None of the values below was calculated or measured; each is a machine-learned estimate of what the named method would yield. Some random noise has been added.

Entry for the (Na_i–V_S) defect complex in molybdenite (MoS2) (P6_3/mmc, hexagonal): estimated DFT-HSE06 association energy (> 0 is attractive) for neutral defects = 1.6 eV.
Within the estimated DFT-HSE06 approximation, the interstitial trapping energy (energy before capture minus energy after, neutral charge states throughout) for a cluster of three N substituted next to a vacancy in diamond cubic silicon with one H atom in an interstitial position attached takes the value 3.1 eV.
Within the estimated DFT-r2SCAN approximation, the segregation energy for the Ta2Ni/Si(111) heterointerface hosting one Zn atom in place of a host Si atom (remark: an idealized interface) takes the value -1.6 eV.
Using estimated DFT-r2SCAN, we find that the segregation energy for substitutional Bi at the Ir2Si (Co2Si type)/Si(111) interface (remark: an idealized interface) is -1.28 eV.
Using estimated DFT-HSE06, we find that the binding energy E_b for neutral pair from neutral constituents (positive means attraction) for the C_Ge-Nbᵢ associate in Ge is 1.46 eV.
The estimated r2SCAN+rVV10 interfacial work of separation (both surfaces relaxed, impurity retained by the one that binds it more strongly) for Ir(111) on MgWO4(010) (wolframite type) with an amount of N equivalent to 3/4 ML between them (remark: this method failed a lab check: a work of adhesion's change between two substrates) is 0.35 J/m².
Next is a single Cl interstitial attached to a single MgV defect in Si (remark: all defects neutral), where estimated DFT-HSE06 puts the interstitial-to-cluster binding energy at 3.50 eV.
At the estimated DFT-HSE06 level, the binding energy (neutral defects, isolated defects minus complex) for a pair made of an interstitial vanadium atom and an interstitial Li atom in diamond-cubic Ge (Fd-3m) is 1.0 eV.
Based on estimated DFT-HSE06, the binding energy (positive if they attract) (between neutral defects) for an interstitial molybdenum atom adjacent to iron at a substitutional site in α-Ge is estimated at 2.34 eV.
[estimated DFT-r2SCAN] The relaxed work of separation for an interface holding Mn impurities at 1.4e15 cm⁻² between Nb(110) and YB-terminated YB2(11-21) (aluminium diboride type) (remark: not checked against measurements) is 4.8 J/m².
The value we adopt for the estimated DFT-r2SCAN bulk-to-interface segregation energy of the amorphous HfO1.22N0.52/SiGe(100) heterointerface hosting a single As atom replacing Si (remark: an idealized interface; a learned potential made the glass) is -0.5 eV.
The short answer is that the estimated DFT-HSE06 pairing energy for neutral defects (positive = bound) for arsenic substituting for nitrogen adjacent to interstitial tantalum in boron nitride (F-43m) is 0.6 eV.
For Rh(001) on SnO2(110) (rutile type) with 12.8 C atoms per square nanometre where the two meet (remark: this method failed a lab check: a work of adhesion's change between two substrates), the film-substrate work of separation (including relaxation, with the impurity remaining on the surface where it is more stable) expected from estimated r2SCAN+rVV10 is about 1.6 J/m².
We consider the Na_i defect at an interface site in the Pd5B2/Ge(100) stack (remark: an idealized interface), for which the estimated DFT-r2SCAN bulk-to-interface transfer energy (dopant energy at the best interface site minus that in the semiconductor) is -1.6 eV.
Based on estimated DFT-r2SCAN, the segregation energy (minimum dopant energy over interface sites minus its energy within the semiconductor) for N substituting for Ge located at the Ge(100)/Ti5Ge3 boundary (remark: an idealized interface) is estimated at about -3.7 eV.
